Values estimated by a neural network for possibly hypothetical materials (not simulated directly):

Sn2Sr2OSe2F2 (space group I4/mmm)
functional: ML-r²SCAN and HSE06
vibrational part of the static dielectric constant: 52

BaTeSe3 (space group P21/c)
functional: ML-r2SCAN
vibrational part of the static dielectric constant: 6.6

InK3As2 (space group C2/c)
functional: ML-r²SCAN and r²SCAN+rVV10
vibrational part of the static dielectric constant: 5.6

Sr2In3GaAs4 (space group P3m1)
functional: ML-r2SCAN
vibrational part of the static dielectric constant: 5.9